{"compound": "largely disordered AuTi–HfO2 interface", "method": "ML-r2SCAN", "remark": "a learned potential made the glass", "work per unit area to separate the interface without relaxation [J m-2]": 3.29}
{"compound": "InIr–ZrO2 interface, interfacial oxygen 2 nm⁻²", "method": "ML-r2SCAN", "remark": "a learned potential made the glass", "work per unit area to separate the interface without relaxation [J m-2]": 2.02}
{"compound": "TlV–ZrO2 interface", "method": "ML-r2SCAN", "remark": "a learned potential made the glass", "work per unit area to separate the interface without relaxation [J m-2]": 0.65}
{"compound": "ScFe–HfO2 interface", "method": "ML-r2SCAN", "remark": "a learned potential made the glass", "work per unit area to separate the interface without relaxation [J m-2]": 3.49}
{"compound": "largely disordered Ni3Hf–HfO2 interface, interfacial oxygen 2 nm⁻²", "method": "ML-r2SCAN", "remark": "a learned potential made the glass", "work per unit area to separate the interface without relaxation [J m-2]": 3.82}
{"compound": "LaTa–ZrO2 interface", "method": "ML-r2SCAN", "remark": "a learned potential made the glass", "work per unit area to separate the interface without relaxation [J m-2]": 3.37}
{"compound": "largely disordered Zn3Ni–ZrO2 interface", "method": "ML-r2SCAN", "remark": "a learned potential made the glass", "work per unit area to separate the interface without relaxation [J m-2]": 1.07}
{"compound": "crystalline TaV on amorphous Al2O3", "method": "ML-r2SCAN", "remark": "a learned potential made the glass", "work per unit area to separate the interface without relaxation [J m-2]": 3.55}
{"compound": "Co3Lu on amorphous Al2O3", "method": "ML-r2SCAN", "remark": "a learned potential made the glass", "work per unit area to separate the interface without relaxation [J m-2]": 2.74}
{"compound": "In3Ca on amorphous ZrO2", "method": "ML-r2SCAN", "remark": "a learned potential made the glass", "work per unit area to separate the interface without relaxation [J m-2]": 1.72}
{"compound": "Mo3Ir on amorphous SiO2", "method": "ML-r2SCAN", "remark": "a learned potential made the glass", "work per unit area to separate the interface without relaxation [J m-2]": 1.62}
{"compound": "Mo3Au–Al2O3 interface", "method": "ML-r2SCAN", "remark": "a learned potential made the glass", "work per unit area to separate the interface without relaxation [J m-2]": 1.35}
{"compound": "Hf3Rh on amorphous ZrO2 with 4.5 O/nm² between them", "method": "ML-r2SCAN", "remark": "a learned potential made the glass", "work per unit area to separate the interface without relaxation [J m-2]": 4.21}
{"compound": "Ru3Ni on amorphous HfO2", "method": "ML-r2SCAN", "remark": "a learned potential made the glass", "work per unit area to separate the interface without relaxation [J m-2]": 2.01}
{"compound": "crystalline AlTiC2 on amorphous Al2O3", "method": "ML-r2SCAN", "remark": "a learned potential made the glass", "work per unit area to separate the interface without relaxation [J m-2]": 3.01}
{"compound": "Ag3Zn–Al2O3 interface, interfacial oxygen 4.5 nm⁻²", "method": "ML-r2SCAN", "remark": "a learned potential made the glass", "work per unit area to separate the interface without relaxation [J m-2]": 2.78}
{"compound": "crystalline Ti3Pt–ZrO2 interface", "method": "ML-r2SCAN", "remark": "a learned potential made the glass", "work per unit area to separate the interface without relaxation [J m-2]": 4.55}
{"compound": "MnW–HfSiO4 interface", "method": "ML-r2SCAN", "remark": "a learned potential made the glass", "work per unit area to separate the interface without relaxation [J m-2]": 1.88}
{"compound": "largely disordered TiZr–Al2O3 interface", "method": "ML-r2SCAN", "remark": "a learned potential made the glass", "work per unit area to separate the interface without relaxation [J m-2]": 4.36}
{"compound": "crystalline Al3Au on amorphous ZrO2", "method": "ML-r2SCAN", "remark": "a learned potential made the glass", "work per unit area to separate the interface without relaxation [J m-2]": 2.27}
{"compound": "crystalline Sb3HfN4–Al2O3 interface", "method": "ML-r2SCAN", "remark": "a learned potential made the glass", "work per unit area to separate the interface without relaxation [J m-2]": 0.99}
{"compound": "largely disordered ReRu–HfO2 interface", "method": "ML-r2SCAN", "remark": "a learned potential made the glass", "work per unit area to separate the interface without relaxation [J m-2]": 2.17}
{"compound": "crystalline BeAlC2–HfSiO4 interface, interfacial oxygen 7 nm⁻²", "method": "ML-r2SCAN", "remark": "a learned potential made the glass", "work per unit area to separate the interface without relaxation [J m-2]": 1.94}
{"compound": "NiZn on amorphous SiO2", "method": "ML-r2SCAN", "remark": "a learned potential made the glass", "work per unit area to separate the interface without relaxation [J m-2]": 0.28}